Output of a DFT surrogate for known or invented materials (not calculations):

RhFeAlO4 (P4122, no. 91) / ML-HSE06 / optical dielectric constant 4.8
Sr2MgAs2 (Ibam, no. 72) / ML-HSE06 / optical dielectric constant 7.4
InZnLiF6 (P-31c, no. 163) / ML-r2SCAN+U and HSE06 / optical dielectric constant 2.2
RbNa4Br5 (C2/m) / ML-HSE06 / optical dielectric constant 2.6
SrBr2·6H2O (P321, no. 150) / ML-r2SCAN and r2SCAN+rVV10 / optical dielectric constant 2.5
vanadium oxyphosphate (P3121, no. 152) / ML-r2SCAN / r2SCAN electronic dielectric constant 4.1
BaZn2F6 (C2/m) / ML-r2SCAN / r2SCAN electronic dielectric constant 2.2
rubidium metatitanate (Cmce, no. 64) / ML-r2SCAN / optical dielectric constant 2.9
Na3YU2Te6 (C2/m) / ML-r2SCAN and r2SCAN+rVV10 / optical dielectric constant 8
Ca7Ti3Fe21Bi4O40 (P-1, no. 2) / ML-r2SCAN and HSE06 / optical dielectric constant 5.1
Sr3Ga3SbC2O14 (C2/c, no. 15) / ML-r2SCAN / optical dielectric constant 3.1
SrZnSiO4 (Cmcm, no. 63) / ML-r2SCAN / optical dielectric constant 3.1
MnMoSnO6 (P42nm, no. 102) / ML-HSE06 / optical dielectric constant 6.2
NdFeSb2O8 (P21, no. 4) / ML-HSE06 / optical dielectric constant 4.2
CaMnO3 (R-3) / ML-HSE06, on the structure from r2SCAN+U / optical dielectric constant 4.8
CuGa2AsTe2 (I-4m2, no. 119) / ML-r2SCAN and r2SCAN+rVV10 / optical dielectric constant 12
AcAsO4 (Cmc21, no. 36) / ML-r2SCAN / r2SCAN electronic dielectric constant 3.6
SrMnWO6 (Pmmm, no. 47) / ML-HSE06 / optical dielectric constant 4.9
Cs2CoSnTe4 (Pbcm) / ML-r2SCAN / r2SCAN electronic dielectric constant 6.9
Lu3ScZn2FeO10 (C2/m) / ML-HSE06 / optical dielectric constant 4.6
AuVWO6 (P-1, no. 2) / ML-r2SCAN / r2SCAN electronic dielectric constant 5.8
La6MoO12 (R-3, no. 148) / ML-HSE06 / optical dielectric constant 4.3
Ba2SrSnH4Cl4 (C2, no. 5) / ML-r2SCAN / r2SCAN electronic dielectric constant 3.7
NaPrSi2O6 (P21/c, no. 14) / ML-HSE06 / optical dielectric constant 2.8
alamosite (lead metasilicate) / ML-r2SCAN0 / optical dielectric constant 3.4
HgAl2S4 (I-4) / ML-r2SCAN / r2SCAN electronic dielectric constant 5.2
NaTPB (I-42m, no. 121) / ML-r2SCAN and r2SCAN+rVV10 / optical dielectric constant 2.7
AgGaSnS4 (I-4, no. 82) / ML-HSE06 / optical dielectric constant 5.6
Ba2Po2H4PdPb2 (P1, no. 1) / ML-r2SCAN / r2SCAN electronic dielectric constant 12
BaMn2Fe2O8 (I41/acd) / ML-r2SCAN+U and HSE06 / optical dielectric constant 5.5
Li2HgPbS4 (I-42m, no. 121) / ML-r2SCAN / optical dielectric constant 6.4
In5AgSb2Se7 (P-4m2, no. 115) / ML-r2SCAN / r2SCAN electronic dielectric constant 11